Estimated by a model fitted to DFT

Formula, Case, Method, Remark, Result
monoclinic HfO2, +1 state of N_int, ML-estimated r2SCAN, -, migration barrier 2.23 eV
α-Al2O3, nearest-neighbor pair of a Si atom occupying an Al site and substitutional In on the Al sublattice, surrogate HSE06, shallow levels aren't counted, +1/-1 charge-state transition energy above the VBM 6.77 eV
4H-SiC, first-neighbour pair formed by the B-on-C substitution and a single Mg atom replacing Si, ML-estimated HSE06, shallow levels aren't counted, transition level for -2/-3 relative to the VBM 2.98 eV